a-Ge-Ti-B-O (cation ratio Ge:Ti:B = 82:12:6) by ML-r2SCAN+rVV10 (remark: a learned potential made the glass) -> Young's modulus E 43.7 GPa
CsK2Ga9 [I-4m2] by ML-r2SCAN and PBEsol+U -> static dielectric constant κ 33.8